| crystal | space group | method | remark | result |
|---|---|---|---|---|
| Ni15Zn4Zr | P4/mmm | ML-DFT (r2SCAN) | - | shear modulus 82 GPa |
| amorphous arsenic-selenium-sulfur (43 at.% As, 39 at.% Se and 18 at.% S) | - | ML-r2SCAN+D3 | a learned potential made the glass | formation energy -0.02 eV/atom |
| HfO12Pb2Sc4 | P1 | ML-DFT (r2SCAN) | - | hole mass 3.6 m_e |
| AlFeGa2 | P21/c | ML-r2SCAN+rVV10 | - | hole mass 0.99 m_e |
| Bi3O7V | P21 | ML-hybrid DFT (HSE06) | without LO-TO splitting | highest zone-center phonon frequency 914 cm⁻¹ |
| HfIr3/Si(110) Schottky contact, with interfacial In | - | ML-r2SCAN with HSE06 band edges | this method failed a lab check | electron barrier 0.58 eV |
| C9H14I2O2S2 | P-1 | ML-r2SCAN+rVV10 | - | mean electron effective mass 4.5 electron masses |
| Ge5N8Zn2 | C2/m | an ML model of an optimally tuned hybrid with spin-orbit coupling | - | predicted band gap 3.19 eV |